Machine-learning estimates for materials that may not exist (not calculations).

V6AuSb (Pm-3) was studied in ML-r2SCAN, where its estimated energy gap equals 0.00 eV.

triclinic K3MgFe3SiBi3O21 (P-1, No. 2) was studied in ML-r2SCAN, where its estimated energy gap equals 1.15 eV.